Surrogate-model predictions

Within ML-predicted r²SCAN+rVV10, Ba(110) on NiSi(210) (remark: this method has passed no lab check, and failed one on pairs that react) is found to have an ideal work of separation of 2.3 J/m².
Within ML-predicted r²SCAN+rVV10, Cmcm NiB(010) on P63/mmc Ru(10-10) is found to have an ideal work of separation of 4.3 J/m².
P4mm BaTiO3(210) on C2/m Ga2O3(100) was studied in ML-predicted r²SCAN+rVV10, where its ideal work of separation equals 0.9 J/m².
Ir(111) on MgWO$_{4}$($\bar{1}$11) was studied in ML-predicted r²SCAN+rVV10 (remark: this method failed a lab check: a work of adhesion's change between two substrates), where its ideal work of separation equals 1.1 J/m².